Machine-learning estimates, not calculations

Compound	System	Functional	Remark	Result
monoclinic hafnia	nearest-neighbor Sc_Hf–Si_Hf pair	ML-DFT-HSE06	-	binding energy (positive if they attract) (Sc_Hf(-1) + Si_Hf(+1) → Sc_Hf–Si_Hf(0)) 0.54 eV
4H-silicon carbide	nearest-neighbor B_C–Te_Si pair	surrogate DFT-HSE06	shallow levels aren't counted	transition level above valence band (+1/-1) 2.85 eV